{"compound": "Ga2AlAs3", "space_group": "Imm2", "system": "V_As center", "method": "ML-r2SCAN with HSE06 band edges", "remark": "further charges may be stable", "transition level below conduction band (0/-1) [eV]": 0.75}
{"compound": "Cs2NaBiBr6", "space_group": "P2_1/c", "method": "ML-r2SCAN+rVV10 shifted to the HSE06 gap", "refractive index at 589 nm": 2.00}